{"formula": "Ba8As5At", "sg": "I-4", "xc": "ML-HSE06", "predicted band gap [eV]": 1.65}
{"formula": "KTlCu2Br4", "sg": "R3m, no. 160", "xc": "ML-HSE06", "predicted band gap [eV]": 3.30}
{"formula": "IrSnH6", "sg": "C2", "xc": "ML-HSE06", "predicted band gap [eV]": 1.80}
{"formula": "C12H13ClO", "sg": "Cc, no. 9", "xc": "ML-HSE06", "predicted band gap [eV]": 4.31}
{"formula": "Cu3Pd3NiO8", "sg": "P-1, no. 2", "xc": "ML-HSE06", "predicted band gap [eV]": 0.86}
{"formula": "Cs4RbLuFeH14", "sg": "P-1, no. 2", "xc": "ML-HSE06", "predicted band gap [eV]": 3.16}
{"formula": "ZnMnP2O7", "sg": "P21/c", "xc": "ML-HSE06", "predicted band gap [eV]": 5.05}
{"formula": "Mg2Al2V3P4O20", "sg": "C2/m", "xc": "ML-HSE06", "predicted band gap [eV]": 1.40}
{"formula": "Pr7PBa12", "sg": "R-3", "xc": "ML-HSE06", "remark": "4f levels left out", "predicted band gap [eV]": 0.00}
{"formula": "Sr5Sn4Te5S4", "sg": "Pmc21", "xc": "ML-HSE06", "predicted band gap [eV]": 0.79}
{"formula": "Cs2HgSnTe2Se2", "sg": "Fmm2, no. 42", "xc": "ML-HSE06+D3", "predicted band gap [eV]": 1.81}
{"formula": "Pb15BiTe16", "sg": "Im-3m, no. 229", "xc": "ML-HSEsol", "predicted band gap [eV]": 0.00}
{"formula": "RuPd7Te16", "sg": "P1, no. 1", "xc": "ML-HSE06", "predicted band gap [eV]": 0.00}
{"formula": "Hf12O23", "sg": "Pnma", "xc": "ML-HSE06", "predicted band gap [eV]": 2.14}
{"formula": "CdBeO2", "sg": "P41212", "xc": "ML-HSE06", "predicted band gap [eV]": 2.96}
{"formula": "Li4MgN3H3", "sg": "Imm2", "xc": "ML-evGW0", "predicted band gap [eV]": 5.12}
{"formula": "Er2Te4SeO14", "sg": "P-1, no. 2", "xc": "ML-HSE06", "remark": "4f levels left out", "predicted band gap [eV]": 4.76}
{"formula": "Sr3Y2TaSb6", "sg": "C2/m, no. 12", "xc": "ML-HSE06", "predicted band gap [eV]": 0.00}
{"formula": "Cs2PdI6", "sg": "R-3m, no. 166", "xc": "ML-HSE06", "predicted band gap [eV]": 0.77}
{"formula": "MoGeTe3", "sg": "P-1, no. 2", "xc": "ML-HSE06", "predicted band gap [eV]": 0.85}
{"formula": "TlSr2PaO5", "sg": "P2_1/c, no. 14", "xc": "ML-HSE06", "predicted band gap [eV]": 3.88}
{"formula": "Ge2O2F3", "sg": "Cc, no. 9", "xc": "ML-HSE06", "predicted band gap [eV]": 4.29}
{"formula": "K7PbIr2B15O30", "sg": "R32", "xc": "ML-HSE06", "predicted band gap [eV]": 3.93}
{"formula": "Al2SnTeO7", "sg": "C2/c, no. 15", "xc": "ML-HSE06", "predicted band gap [eV]": 3.94}